Estimates, from a fitted model

For each compound: ML-estimated fundamental gap [eV]; ML-estimated total thermal conductivity [W/m·K]; ML-estimated melting point [K]; ML-estimated modulus of compression [gigapascals]; ML-estimated modulus of rigidity [GPa]
K4Li4Si19: 1.14, 6.8, 1000, 46.2, 23.5
NaLi2Br3 [Pbcn]: 7.04, 1.1, 780, 22.7, 13.2
Ga2Ag2SnTe6: 0.80, 0.75, 900, 29.7, 15.8
La0.92Y0.08OCl: 5.58, 2.6, 1800, 80, 38.0
SrPdSCl: 1.33, 4.0, 1200, 51, 21.4
Li2TePdO6: 2.20, 4.7, 1200, 95, 57
KLaSe0.32S1.68: 3.49, 2.2, 1700, 39.6, 23.1
Si0.1Ge0.9O2: 5.14, 8, 1300, 63, 36.4
KSn0.95Sr0.05Sb: 0.57, 1.3, 870, 25.0, 12.5
Ba3Ho2(VS4)4: 1.62, 0.8, 1300, 34.2, 17.8
DyCu3Te4Au2: 0.40, 0.62, 1200, 55, 21.3
Zn0.24Sr0.76Se: 2.93, 1.6, 1700, 47.9, 25.8
BaLa0.7Ho0.3AgTe2Se: 1.58, 0.69, 1500, 40.9, 22.5
InAs0.85P0.15: 0.50, 10, 1200, 60, 29.4
Ag0.94Cu0.06In3Sb2Te2: 0.32, 1.6, 900, 40.8, 17.4
LiYS2 [R-3m]: 3.59, 3.3, 1800, 49.7, 30.6
Sr0.7Ni0.3O: 2.27, 3.2, 2100, 104, 59
(PH4)2IrCl6: 4.12, 1.2, 340, 10.7, 5.7
K2Gd4Cu4S9: 1.94, 1.2, 1400, 56, 30.8
Co(GeP)3: 0.87, 5.4, 1100, 100, 69
AgYO2: 3.69, 6.7, 2000, 116, 33.6
K2ZnSi3Se8: 3.07, 0.9, 940, 22.1, 11.7
CuIn0.35Al0.65Se2: 1.85, 2.1, 1300, 66, 26.0
Cs0.15Rb0.85SmS2: 3.60, 2.0, 1800, 42.9, 26.1
La0.8Nd0.2Cd3P3: 0.73, 2.1, 1300, 61, 31.9
Sr2Zn5GeSb6: 0.35, 1.2, 1100, 48.0, 22.0
NbAs2S8: 1.73, 2.0, 730, 13.8, 11.3
C0.98O0.02: 3.77, 622, 2200, 267, 273
Zn2CdSb2: 0.22, 2.1, 840, 49.5, 17.7
BaSc2Se4: 1.74, 1.5, 1700, 58, 31.0
AgHgSeI: 2.01, 0.29, 760, 22.2, 7.3
Ag3As0.4Sb0.6S3 [R3c]: 1.94, 0.27, 750, 29.3, 7.3